an ML model of a dielectric-dependent hybrid with spin–orbit coupling predicts that the β-(In<sub>x</sub>Ga<sub>1−x</sub>)<sub>2</sub>O<sub>3</sub> (x = 0.125)/β-(Al<sub>x</sub>Ga<sub>1−x</sub>)<sub>2</sub>O<sub>3</sub> (x = 0.75) heterojunction, strained to β-Ga<sub>2</sub>O<sub>3</sub> (010) (remark: this method failed a lab check) has a conduction band offset ΔE<sub>c</sub> (positive if lower in β-In<sub>0.25</sub>Ga<sub>1.75</sub>O<sub>3</sub>) of 1.69 eV.
an ML model of a dielectric-dependent hybrid with spin–orbit coupling gives the SrHfO<sub>3</sub>/KNbO<sub>3</sub> heterojunction, strained to KNb<sub>0.5</sub>Sb<sub>0.5</sub>O<sub>3</sub> (001) (remark: this method failed a lab check) a conduction band offset ΔE<sub>c</sub> (positive if lower in SrHfO<sub>3</sub>) of -3.03 eV.
an ML model of a dielectric-dependent hybrid with spin–orbit coupling gives the K<sub>0.5</sub>Na<sub>0.5</sub>Nb<sub>0.5</sub>Sb<sub>0.5</sub>O<sub>3</sub>/PbTiO<sub>3</sub> heterojunction, strained to PbTiO<sub>3</sub> (001) (remark: this method failed a lab check) a conduction band offset ΔE<sub>c</sub> (positive if lower in K<sub>0.5</sub>Na<sub>0.5</sub>Nb<sub>0.5</sub>Sb<sub>0.5</sub>O<sub>3</sub>) of -0.88 eV.
an ML model of a dielectric-dependent hybrid with spin–orbit coupling predicts that the PbZrO<sub>3</sub>/Ba<sub>0.5</sub>Sr<sub>0.5</sub>Zr<sub>0.5</sub>Ge<sub>0.5</sub>O<sub>3</sub> heterojunction, strained to SrHf<sub>0.75</sub>Ti<sub>0.25</sub>O<sub>3</sub> (001) (remark: this method failed a lab check) has a conduction band offset ΔE<sub>c</sub> (positive if lower in PbZrO<sub>3</sub>) of 1.78 eV.
an ML model of a dielectric-dependent hybrid with spin–orbit coupling gives the β-AlIn<sub>x</sub>Ga<sub>1−x</sub>O<sub>3</sub> (x = 0.5)/β-(Al<sub>x</sub>Ga<sub>1−x</sub>)<sub>2</sub>O<sub>3</sub> (x = 0.25) heterojunction, strained to β-Al<sub>0.5</sub>Ga<sub>1.5</sub>O<sub>3</sub> (−201) (remark: this method failed a lab check) a conduction band offset ΔE<sub>c</sub> (positive if lower in β-AlIn<sub>0.5</sub>Ga<sub>0.5</sub>O<sub>3</sub>) of 0.12 eV.
an ML model of a dielectric-dependent hybrid with spin–orbit coupling gives Sr0.5Pb0.5TiO3/Ca0.5Pb0.5Hf0.25Ge0.75O3 on LSAT(001) (remark: this method failed a lab check) a conduction band offset ΔE<sub>c</sub> (positive if lower in Sr<sub>0.5</sub>Pb<sub>0.5</sub>TiO<sub>3</sub>) of 0.96 eV.
an ML model of a dielectric-dependent hybrid with spin–orbit coupling gives β-Al0.75In0.5Ga0.75O3/β-Al1.25In0.25Ga0.5O3 on β-AlIn0.5Ga0.5O3(010) (remark: this method failed a lab check) a conduction band offset ΔE<sub>c</sub> (positive if lower in β-Al<sub>0.75</sub>In<sub>0.5</sub>Ga<sub>0.75</sub>O<sub>3</sub>) of 0.73 eV.
an ML model of a dielectric-dependent hybrid with spin–orbit coupling predicts that the Sr<sub>0.5</sub>Pb<sub>0.5</sub>Zr<sub>0.75</sub>Ti<sub>0.25</sub>O<sub>3</sub>/BaZrO<sub>3</sub> heterojunction, strained to BiInO<sub>3</sub> (001) (remark: this method failed a lab check) has a conduction band offset ΔE<sub>c</sub> (positive if lower in Sr<sub>0.5</sub>Pb<sub>0.5</sub>Zr<sub>0.75</sub>Ti<sub>0.25</sub>O<sub>3</sub>) of 0.60 eV.
an ML model of a dielectric-dependent hybrid with spin–orbit coupling predicts that the SrGeO<sub>3</sub>/Ba<sub>x</sub>Ca<sub>1−x</sub>TiO<sub>3</sub> (x = 0.5) heterojunction, strained to LaInO<sub>3</sub> (001) (remark: this method failed a lab check) has a conduction band offset ΔE<sub>c</sub> (positive if lower in SrGeO<sub>3</sub>) of 1.21 eV.
an ML model of a dielectric-dependent hybrid with spin–orbit coupling predicts that the Ba<sub>x</sub>Pb<sub>1−x</sub>SnO<sub>3</sub> (x = 0.5)/SrZr<sub>x</sub>Ti<sub>1−x</sub>O<sub>3</sub> (x = 0.25) heterojunction, strained to LSAT (001) (remark: this method failed a lab check) has a conduction band offset ΔE<sub>c</sub> (positive if lower in Ba<sub>0.5</sub>Pb<sub>0.5</sub>SnO<sub>3</sub>) of 0.24 eV.
an ML model of a dielectric-dependent hybrid with spin–orbit coupling predicts that the SrZrO<sub>3</sub>/Ba<sub>0.5</sub>Sr<sub>0.5</sub>Hf<sub>0.25</sub>Ti<sub>0.75</sub>O<sub>3</sub> heterojunction, strained to BaSn<sub>0.5</sub>Ge<sub>0.5</sub>O<sub>3</sub> (001) (remark: this method failed a lab check) has a conduction band offset ΔE<sub>c</sub> (positive if lower in SrZrO<sub>3</sub>) of -1.76 eV.
an ML model of a dielectric-dependent hybrid with spin–orbit coupling gives the Ba<sub>x</sub>Sr<sub>1−x</sub>HfO<sub>3</sub> (x = 0.5)/Y<sub>0.5</sub>Bi<sub>0.5</sub>Sc<sub>0.25</sub>Lu<sub>0.75</sub>O<sub>3</sub> heterojunction, strained to KTaO<sub>3</sub> (001) (remark: this method failed a lab check) a conduction band offset ΔE<sub>c</sub> (positive if lower in Ba<sub>0.5</sub>Sr<sub>0.5</sub>HfO<sub>3</sub>) of -0.17 eV.
an ML model of a dielectric-dependent hybrid with spin–orbit coupling predicts that the LaAl<sub>x</sub>Lu<sub>1−x</sub>O<sub>3</sub> (x = 0.25)/PbSn<sub>x</sub>Ti<sub>1−x</sub>O<sub>3</sub> (x = 0.5) heterojunction, strained to CaHf<sub>0.25</sub>Sn<sub>0.75</sub>O<sub>3</sub> (001) (remark: this method failed a lab check) has a conduction band offset ΔE<sub>c</sub> (positive if lower in LaAl<sub>0.25</sub>Lu<sub>0.75</sub>O<sub>3</sub>) of -2.84 eV.
an ML model of a dielectric-dependent hybrid with spin–orbit coupling predicts that the KTa<sub>x</sub>Sb<sub>1−x</sub>O<sub>3</sub> (x = 0.25)/PbTiO<sub>3</sub> heterojunction, strained to GdScO<sub>3</sub> (001) (remark: this method failed a lab check) has a conduction band offset ΔE<sub>c</sub> (positive if lower in KTa<sub>0.25</sub>Sb<sub>0.75</sub>O<sub>3</sub>) of 0.98 eV.
an ML model of a dielectric-dependent hybrid with spin–orbit coupling gives the β-(Al<sub>x</sub>Ga<sub>1−x</sub>)<sub>2</sub>O<sub>3</sub> (x = 0.375)/β-Al<sub>0.75</sub>In<sub>0.5</sub>Ga<sub>0.75</sub>O<sub>3</sub> heterojunction, strained to β-Al<sub>0.25</sub>Ga<sub>1.75</sub>O<sub>3</sub> (−201) (remark: this method failed a lab check) a conduction band offset ΔE<sub>c</sub> (positive if lower in β-Al<sub>0.75</sub>Ga<sub>1.25</sub>O<sub>3</sub>) of -0.43 eV.
an ML model of a dielectric-dependent hybrid with spin–orbit coupling gives the CaHfO<sub>3</sub>/Ba<sub>0.5</sub>Pb<sub>0.5</sub>Zr<sub>0.5</sub>Sn<sub>0.5</sub>O<sub>3</sub> heterojunction, strained to LaGaO<sub>3</sub> (001) (remark: this method failed a lab check) a conduction band offset ΔE<sub>c</sub> (positive if lower in CaHfO<sub>3</sub>) of -1.79 eV.
an ML model of a dielectric-dependent hybrid with spin–orbit coupling predicts that β-In0.25Ga1.75O3/β-Al1.5Ga0.5O3 on β-Ga2O3(001) (remark: this method failed a lab check) has a conduction band offset ΔE<sub>c</sub> (positive if lower in β-In<sub>0.25</sub>Ga<sub>1.75</sub>O<sub>3</sub>) of 1.42 eV.
an ML model of a dielectric-dependent hybrid with spin–orbit coupling gives β-Al0.75In0.25GaO3/β-Al1.25In0.25Ga0.5O3 on β-Al1.5Ga0.5O3(010) (remark: this method failed a lab check) a conduction band offset ΔE<sub>c</sub> (positive if lower in β-Al<sub>0.75</sub>In<sub>0.25</sub>GaO<sub>3</sub>) of 0.25 eV.
an ML model of a dielectric-dependent hybrid with spin–orbit coupling gives the β-Ga<sub>2</sub>O<sub>3</sub>/β-(In<sub>x</sub>Ga<sub>1−x</sub>)<sub>2</sub>O<sub>3</sub> (x = 0.25) heterojunction, strained to β-Al<sub>0.5</sub>Ga<sub>1.5</sub>O<sub>3</sub> (−201) (remark: this method failed a lab check) a conduction band offset ΔE<sub>c</sub> (positive if lower in β-Ga<sub>2</sub>O<sub>3</sub>) of -0.23 eV.
an ML model of a dielectric-dependent hybrid with spin–orbit coupling gives BiYO3/LaAl0.25Sc0.75O3 on Ba0.5Pb0.5Hf0.25Sn0.75O3(001) (remark: this method failed a lab check) a conduction band offset ΔE<sub>c</sub> (positive if lower in BiYO<sub>3</sub>) of 1.54 eV.
an ML model of a dielectric-dependent hybrid with spin–orbit coupling gives the Ba<sub>x</sub>Sr<sub>1−x</sub>HfO<sub>3</sub> (x = 0.5)/LaYO<sub>3</sub> heterojunction, strained to LaInO<sub>3</sub> (001) (remark: this method failed a lab check) a conduction band offset ΔE<sub>c</sub> (positive if lower in Ba<sub>0.5</sub>Sr<sub>0.5</sub>HfO<sub>3</sub>) of 1.29 eV.
an ML model of a dielectric-dependent hybrid with spin–orbit coupling gives the NaSbO<sub>3</sub>/LaAl<sub>x</sub>In<sub>1−x</sub>O<sub>3</sub> (x = 0.5) heterojunction, strained to YInO<sub>3</sub> (001) (remark: this method failed a lab check) a conduction band offset ΔE<sub>c</sub> (positive if lower in NaSbO<sub>3</sub>) of 3.68 eV.
an ML model of a dielectric-dependent hybrid with spin–orbit coupling predicts that PbHf0.25Ti0.75O3/SrSnO3 on GdScO3(001) (remark: this method failed a lab check) has a conduction band offset ΔE<sub>c</sub> (positive if lower in PbHf<sub>0.25</sub>Ti<sub>0.75</sub>O<sub>3</sub>) of 0.36 eV.
an ML model of a dielectric-dependent hybrid with spin–orbit coupling predicts that the β-Al<sub>1.25</sub>In<sub>0.25</sub>Ga<sub>0.5</sub>O<sub>3</sub>/β-AlIn<sub>x</sub>Ga<sub>1−x</sub>O<sub>3</sub> (x = 0.25) heterojunction, strained to β-Al<sub>1.5</sub>In<sub>0.5</sub>O<sub>3</sub> (001) (remark: this method failed a lab check) has a conduction band offset ΔE<sub>c</sub> (positive if lower in β-Al<sub>1.25</sub>In<sub>0.25</sub>Ga<sub>0.5</sub>O<sub>3</sub>) of -0.12 eV.
an ML model of a dielectric-dependent hybrid with spin–orbit coupling predicts that SrSnO3/AgTaO3 on La0.5Y0.5Al0.25Lu0.75O3(001) (remark: this method failed a lab check) has a conduction band offset ΔE<sub>c</sub> (positive if lower in SrSnO<sub>3</sub>) of 0.05 eV.
an ML model of a dielectric-dependent hybrid with spin–orbit coupling gives the KNb<sub>x</sub>Sb<sub>1−x</sub>O<sub>3</sub> (x = 0.75)/AgTaO<sub>3</sub> heterojunction, strained to AgTaO<sub>3</sub> (001) (remark: this method failed a lab check) a conduction band offset ΔE<sub>c</sub> (positive if lower in KNb<sub>0.75</sub>Sb<sub>0.25</sub>O<sub>3</sub>) of 0.81 eV.
an ML model of a dielectric-dependent hybrid with spin–orbit coupling predicts that the PbHfO<sub>3</sub>/SrHfO<sub>3</sub> heterojunction, strained to Sr<sub>0.5</sub>Ca<sub>0.5</sub>TiO<sub>3</sub> (001) (remark: this method failed a lab check) has a conduction band offset ΔE<sub>c</sub> (positive if lower in PbHfO<sub>3</sub>) of 2.04 eV.
an ML model of a dielectric-dependent hybrid with spin–orbit coupling gives the LaAl<sub>x</sub>Sc<sub>1−x</sub>O<sub>3</sub> (x = 0.25)/Ba<sub>0.5</sub>Pb<sub>0.5</sub>Zr<sub>0.5</sub>Ge<sub>0.5</sub>O<sub>3</sub> heterojunction, strained to LaScO<sub>3</sub> (001) (remark: this method failed a lab check) a conduction band offset ΔE<sub>c</sub> (positive if lower in LaAl<sub>0.25</sub>Sc<sub>0.75</sub>O<sub>3</sub>) of -1.42 eV.
an ML model of a dielectric-dependent hybrid with spin–orbit coupling predicts that PbHfO3/BaTiO3 on GdScO3(001) (remark: this method failed a lab check) has a conduction band offset ΔE<sub>c</sub> (positive if lower in PbHfO<sub>3</sub>) of -0.54 eV.
an ML model of a dielectric-dependent hybrid with spin–orbit coupling gives the LaScO<sub>3</sub>/Y<sub>x</sub>Bi<sub>1−x</sub>ScO<sub>3</sub> (x = 0.5) heterojunction, strained to LaScO<sub>3</sub> (001) (remark: this method failed a lab check) a conduction band offset ΔE<sub>c</sub> (positive if lower in LaScO<sub>3</sub>) of -1.18 eV.
an ML model of a dielectric-dependent hybrid with spin–orbit coupling predicts that the β-(In<sub>x</sub>Ga<sub>1−x</sub>)<sub>2</sub>O<sub>3</sub> (x = 0.125)/β-(Al<sub>x</sub>Ga<sub>1−x</sub>)<sub>2</sub>O<sub>3</sub> (x = 0.625) heterojunction, strained to β-In<sub>0.25</sub>Ga<sub>1.75</sub>O<sub>3</sub> (010) (remark: this method failed a lab check) has a conduction band offset ΔE<sub>c</sub> (positive if lower in β-In<sub>0.25</sub>Ga<sub>1.75</sub>O<sub>3</sub>) of 1.40 eV.
an ML model of a dielectric-dependent hybrid with spin–orbit coupling gives the K<sub>x</sub>Ag<sub>1−x</sub>TaO<sub>3</sub> (x = 0.5)/AgTa<sub>x</sub>Nb<sub>1−x</sub>O<sub>3</sub> (x = 0.5) heterojunction, strained to K<sub>0.5</sub>Ag<sub>0.5</sub>SbO<sub>3</sub> (001) (remark: this method failed a lab check) a conduction band offset ΔE<sub>c</sub> (positive if lower in K<sub>0.5</sub>Ag<sub>0.5</sub>TaO<sub>3</sub>) of -0.37 eV.